Values estimated by a neural network

We ran ML-r²SCAN+rVV10 with HSE06 band edges on Pa-3 ZnSe2(100) deposited on Pnma SrZnO2(101) and found that its valence band offset ΔE_v (positive if lower in SrZnO2) is 1.05 eV.